# Approximate values from a learned model for possibly hypothetical materials (not calculations)

* Lu3Si5/O-terminated diamond(110) contact: ML-r2SCAN with HSE06 band edges (remark: this method failed a lab check) Schottky barrier to the valence band 1.9 eV
* niobium monosulfide/gallium arsenide (100) contact: ML-r2SCAN with HSE06 band edges (remark: this method failed a lab check) Schottky barrier to the valence band 0.5 eV
* TaCr2/zinc oxide (000-1) contact: ML-r2SCAN with HSE06 band edges (remark: this method failed a lab check) Schottky barrier to the valence band 2.3 eV
* Mo3Os/SiGe(110) contact: ML-r2SCAN with HSE06 band edges (remark: this method failed a lab check) Schottky barrier to the valence band 0.4 eV
* Hf5Si3/3C-SiC(100) contact: ML-r2SCAN with HSE06 band edges (remark: this method failed a lab check) Schottky barrier to the valence band 1.8 eV
* TaCo3/gallium phosphide (110) contact: ML-r2SCAN with HSE06 band edges (remark: this method failed a lab check) Schottky barrier to the valence band 1.1 eV
* niobium monosulfide/silicon(100) contact, with Ga segregation: ML-r2SCAN with HSE06 band edges (remark: this method failed a lab check) Schottky barrier to the valence band 0.7 eV
* Y5Ge3 on Si(001), with segregated Sn: ML-r2SCAN with HSE06 band edges (remark: this method failed a lab check) Schottky barrier to the valence band 0.9 eV
* NbRh3/InAlAs2(001) contact: ML-r2SCAN with HSE06 band edges (remark: this method failed a lab check) Schottky barrier to the valence band 0.7 eV
* ScSe on 3C-SiC(110): ML-r2SCAN with HSE06 band edges (remark: this method failed a lab check) Schottky barrier to the valence band 1.5 eV
* lanthanum dicarbide/germanium(111) contact: ML-r2SCAN with HSE06 band edges (remark: this method failed a lab check) Schottky barrier to the valence band 0.3 eV
* Cr3Ga on InGaAs2(001): ML-r2SCAN with HSE06 band edges (remark: this method failed a lab check) Schottky barrier to the valence band 0.5 eV